Approximate values from a learned model for materials that may not exist (not simulated directly)

orthorhombic holmium manganite by ML-r2SCAN+U → vibrational free energy (200 K) 52 meV/atom
Sc2Cu2NiO8 (P21/c) by ML-r2SCAN+U → vibrational free energy (200 K) 62 meV/atom
Hf4Fe2Sb (Fd-3m) by ML-DFT-r2SCAN → vibrational free energy (200 K) -4 meV/atom
barium selenite (P2₁/m, #11) by ML-DFT-r2SCAN → vibrational free energy (200 K) 38 meV/atom
LiMn₇Ru₈Sn₂ (P6₃/mmc, #194) by ML-DFT-r2SCAN → vibrational free energy (200 K) 14 meV/atom
LaO₆Sr₂Ta (Pbcm, #57) by ML-DFT-r2SCAN → vibrational free energy (200 K) 38 meV/atom
AgPt₂Se₄ (P2/m, #10) by ML-DFT-r2SCAN → vibrational free energy (200 K) 0 meV/atom
VIn6FeTe6S2 (R3m) by ML-DFT-r2SCAN → vibrational free energy (200 K) -12 meV/atom
As₅Fe₂Mn₅Ni₃ (P2₁/m, #11) by ML-DFT-r2SCAN → vibrational free energy (200 K) 10 meV/atom
CaDy2MgO6 (P-1) by ML-r2SCAN+U → vibrational free energy (200 K) 50 meV/atom
Ti3Mn25V2Ga10 (Fmmm) by ML-DFT-r2SCAN → vibrational free energy (200 K) 13 meV/atom
AcAuO₃ (Pbcm, #57) by ML-DFT-r2SCAN → vibrational free energy (200 K) 38 meV/atom
WAsOF9 (P21/c) by ML-r2SCAN+rVV10 → vibrational free energy (200 K) 48 meV/atom
Ba2CdF6 (Pnma) by ML-r2SCAN+U → vibrational free energy (200 K) 14 meV/atom
AgBa₂Si (Fm3̄m, #225) by ML-r2SCAN+rVV10 → vibrational free energy (200 K) -28 meV/atom
AlPt₂Ti (Pmmm, #47) by ML-DFT-r2SCAN → vibrational free energy (200 K) 8 meV/atom
KSm3F10 (Fm-3m) by ML-DFT-r2SCAN → vibrational free energy (200 K) 27 meV/atom
CaO₆Sc₂Ti (R3, #146) by ML-DFT-r2SCAN → vibrational free energy (200 K) 60 meV/atom
Sr5ZnCd2Cl16 (Pnna) by ML-r2SCAN+rVV10 → vibrational free energy (200 K) -2 meV/atom
CaF₆Mn₂ (Pbcn, #60) by ML-r2SCAN+U → vibrational free energy (200 K) 30 meV/atom
F₆Fr₂NaYb (Fm3̄m, #225) by ML-DFT-r2SCAN → vibrational free energy (200 K) 9 meV/atom
AsB₇O₁₂ (P2₁/c, #14) by ML-DFT-r2SCAN → vibrational free energy (200 K) 116 meV/atom
CCl₈W₂ (P1̄, #2) by ML-r2SCAN+U+rVV10 → vibrational free energy (200 K) 19 meV/atom
LaSnZn (P6₃/mmc, #194) by ML-DFT-r2SCAN → vibrational free energy (200 K) -12 meV/atom
neodymium hafnate pyrochlore by ML-DFT-r2SCAN → vibrational free energy (200 K) 44 meV/atom
LaNi2As2 (P4/nmm) by ML-DFT-r2SCAN → vibrational free energy (200 K) 3 meV/atom
MgO₉Rb₂Sc₂Ti₂ (P1, #1) by ML-DFT-r2SCAN → vibrational free energy (200 K) 53 meV/atom
SrMnZr2O6 (R3) by ML-r2SCAN+U → vibrational free energy (200 K) 47 meV/atom
Cr₂MoNa₄O₈Sb (C2/c, #15) by ML-r2SCAN+U → vibrational free energy (200 K) 53 meV/atom
Ba₈CoO₃₂Si₈Ti₃ (P3m1, #156) by ML-r2SCAN+U → vibrational free energy (200 K) 64 meV/atom
INd₃S₈Si₂ (C2/c, #15) by ML-DFT-r2SCAN → vibrational free energy (200 K) 21 meV/atom
F₆FrMgV (Imma, #74) by ML-r2SCAN+U → vibrational free energy (200 K) 32 meV/atom